A fitted model's guesses for real and hypothetical materials.

NaPr3Ge4O13 in #69 by ML-r2SCAN meta-GGA → volume 13.4 Å³ per atom
Li3NaBe2H8 in #1 by ML-r2SCAN meta-GGA → volume 9.06 Å³ per atom
Hf4S3 in #166 by ML-r2SCAN+D4 → volume 18.4 Å³ per atom
Rh13H11CuLu3O2Se in #2 by ML-r2SCAN+rVV10 → volume 10.5 Å³ per atom
La3Rh4Si4 in Immm by ML-r2SCAN meta-GGA → volume 19.4 Å³ per atom
Y5Zr10Ni23As19 in #123 by ML-r2SCAN meta-GGA → volume 15.5 Å³ per atom
C15H18ClF2PO in #5 by ML-r2SCAN+rVV10 → volume 9.70 Å³ per atom
Ba6Bi2SbN in Fmm2 by ML-r2SCAN+rVV10 → volume 39.3 Å³ per atom
HfZr2Ti3As4Pd in Pnnm by ML-r2SCAN meta-GGA → volume 17.7 Å³ per atom
Zn4TiN4 in #15 by ML-r2SCAN meta-GGA → volume 11.9 Å³ per atom
In2Ga2Si2Ge2Ru3 in #25 by ML-r2SCAN meta-GGA → volume 16.9 Å³ per atom
NaLi3Sn2O6 in #14 by ML-r2SCAN meta-GGA → volume 10.3 Å³ per atom
Zn2Fe3CrO8 in #166 by ML-r2SCAN+U → volume 10.7 Å³ per atom
Y5Mo2N7 in #2 by ML-r2SCAN meta-GGA → volume 13.5 Å³ per atom
Hf3Zr2Sb3 in P63/mcm by ML-r2SCAN meta-GGA → volume 22.1 Å³ per atom
La6Ga8Si3Au3 in P4/mmm by ML-r2SCAN meta-GGA → volume 22.8 Å³ per atom